| crystal | space group | case | theory | result |
|---|---|---|---|---|
| monoclinic Au3Ag4Pt2 | C2/m | (110) surface plane | an ML model of the study of adsorption in HSE06+D4 (starting from r2SCAN+rVV10's structures) | ΔE_O* (HSE06+D4) 2.21 eV |
| MgTa4Si | C2/c | (100) surface | ML-DFT-r2SCAN | H adsorption energy (r2SCAN) -1.08 eV |
| triclinic Sn9As6OSe2 | P1 | (001) surface plane | ML-RPBE | OH adsorption energy (RPBE) 0.26 eV |
| tetragonal platinum manganese (MnPt) | P4/mmm | (101) surface plane | ML-DFT-r2SCAN | H adsorption energy (r2SCAN) -0.56 eV |
| orthorhombic Re2Al2O9 | Cmc21 | (100) surface plane | an ML model of the study of adsorption in HSE06+D4 (starting from r2SCAN's structures) | ΔE_H* (HSE06+D4) -1.24 eV |
| orthorhombic Ni2Mg3Ge3 | Cmcm | (010) surface plane | ML-BEEF-vdW, on RPBE's structures | ΔE_CO* (BEEF-vdW) -0.62 eV |
| ZrSeS | P21/m | (001) surface | an ML model of the study of adsorption in HSE06+D4 (starting from r2SCAN's structures) | CO adsorption energy (HSE06+D4) -0.39 eV |
| Ac2Pt2Sb | R-3m | (0001) surface | ML-DFT-r2SCAN | r2SCAN-calculated adsorption energy E_ads for OH -1.95 eV |